Values estimated by a neural network for real and hypothetical materials (not simulated directly):

ML-DFT (r2SCAN) run on amorphous Fe0.23Si0.35C0.11N0.31 (mass density 2.865 g cm⁻³) (remark: a learned potential made the glass) finished: static relative permittivity = 12.5
ML-DFT (r2SCAN) run on (101) Ta24Rh5Co3 surface [P4/mmm, tetragonal] finished: specific surface energy = 2.86 J/m2
ML-DFT (r2SCAN) run on N3Ir4Au11 [P-62m], neutral Ir vacancy, Ir-rich finished: formation enthalpy = 0.37 eV
an ML model of a dielectric-dependent hybrid with spin–orbit coupling run on AgNbO3/CaHfxSn1−xO3 (x = 0.25) heterostructure on LaScO3(001) (remark: this method failed a lab check) finished: conduction-band edge of CaHf0.25Sn0.75O3 above that of AgNbO3 = 1.71 eV
ML-r2SCAN+rVV10 with HSE06 band edges run on monolayer PdS2 on NiSi2(110) (remark: this method failed a lab check) finished: Schottky barrier Φn = 0.68 eV
ML-DFT (r2SCAN) run on Rb4P2S6·4H2O [P21/c, monoclinic] finished: formation energy from the elements = -1.07 eV per atom
ML-r2SCAN+rVV10 run on (100) KBa4O5 surface [I4/m, tetragonal] finished: workfunction = 3.21 eV
ML-r2SCAN+rVV10 run on BaVSe4 [Pna21, orthorhombic], paired Ba-on-Se and Se-on-Ba antisites, charge: 0 finished: energy cost of swapping two nearby atoms = 3.40 eV
ML-r2SCAN+rVV10 run on amorphous Hf0.67Ga0.33O1.835 (remark: a learned potential made the glass) finished: Young's modulus = 138 GPa
ML-DFT (r2SCAN) run on (11-1) Sr6Cu2N surface [P21/c, monoclinic] finished: specific surface energy = 0.45 J/m2
ML-DFT (r2SCAN) run on amorphous Sn0.44Ga0.16Ge0.4 (remark: a learned potential made the glass) finished: static relative permittivity = 25.3
ML-r2SCAN+rVV10 run on amorphous Ta0.72Al0.2Bi0.05Hf0.03O2.235 (remark: a learned potential made the glass) finished: material density = 7.04 g/cm³
ML-hybrid DFT (HSE06) run on TlAg15Zn8Ge8Se32 [P-4, tetragonal] finished: estimated band gap = 1.05 eV
ML-DFT (r2SCAN) run on Nd2GdReO6 [C2/c, monoclinic] finished: K0 = 154 GPa
ML-hybrid DFT (HSE06) run on Zn2MnTa2S8 [C2/c], (100) surface, from the bulk band edges finished: ionization potential (IP) = 5.60 eV
ML-DFT (r2SCAN) run on Zr6IrIn2 [P-62m], Zr and Ir on each other's sites, charge: 0 finished: energy cost of swapping two nearby atoms = 1.99 eV
ML-r2SCAN+rVV10 with HSE06 band edges run on P63/mmc Ti(0001)/F-43m ZnSe(110) stack (remark: this method failed a lab check) finished: Schottky barrier Φn = 0.23 eV
ML-DFT (r2SCAN) run on Ta3Sb/AlN(10-10) metal-semiconductor junction finished: energy per unit interface area = 2.31 J/m2
ML-DFT (r2SCAN) run on Mg2ScSi3Rh3 [Pnma, orthorhombic] finished: electrical resistivity at 300 K = 38.8 uOhm cm
ML-DFT (r2SCAN) run on (001) Na3Y(PO4)2 surface [P21/m, monoclinic], from the bulk band edges finished: ionization potential (IP) = 5.71 eV
ML-DFT (r2SCAN) run on V8Cr3Sn9O42 [I4mm] finished: formation energy from the elements = -2.17 eV per atom
ML-r2SCAN+rVV10 with HSE06 band edges run on Al(111) on PbF2(110) (fluorite structure) finished: Schottky barrier Φn = 1.77 eV
ML-r2SCAN+rVV10 run on (100) Sc6Ir5 surface [C2/m, monoclinic] finished: workfunction = 3.67 eV
ML-r2SCAN with HSE06 band edges run on LaSe/Si(110) metal-semiconductor junction (remark: this method failed a lab check) finished: Schottky barrier Φn = 0.71 eV